Machine-learning estimates, not calculations

estimated r2SCAN+rVV10 run on film of Pm-3m LaPd3(110) on Pm-3m SrTl(110) finished: work of separation = 2.74 J/m²
estimated r2SCAN+rVV10 run on film of Pnma Ir3Si4(100) on Pm-3m KTaO3(100) (remark: this method failed a lab check: work of separation) finished: work of separation = 1.26 J/m²
estimated r2SCAN+rVV10 run on film of I-42d ZnGeP2(100) on P4/nmm SmSF(001) finished: work of separation = 0.66 J/m²
estimated r2SCAN+rVV10 run on film of Pm-3m NbIr3(100) on Fm-3m Ni(110) finished: work of separation = 4.94 J/m²